Estimates from a network trained on simulations for real and hypothetical materials (not calculations)

interface of β-(Al$_{0.75}$In$_{0.25}$)$_{2}$O$_{3}$ with β-(Al$_{0.75}$Ga$_{0.25}$)$_{2}$O$_{3}$, coherently strained to (001)-oriented β-Al$_{0.5}$Ga$_{1.5}$O$_{3}$
functional: an ML model of a dielectric-dependent hybrid + SOC
remark: this method failed a lab check
electron barrier from the first layer into the second: 0.51 eV